Surrogate-model predictions for materials that may not exist (not simulated directly)

We ran ML-HSE06 hybrid DFT on a Si vacancy in orthorhombic IrTcSi3 (Pna2_1) (remark: further charges may be stable) and found that its (0/−) acceptor level above the valence band is 0.31 eV.